Task: estimate the ML-DFT (r2SCAN) result for the H-terminated diamond (110)/Pt<sub>3</sub>Sn interface.
Answer: interface energy 0.34 J/m2

Task: estimate the ML-DFT (r2SCAN) result for a NbIr gate on a-SiO<sub>2</sub> (remark: a learned potential made the glass; this method failed a lab check).
Answer: metal gate effective work function 4.09 eV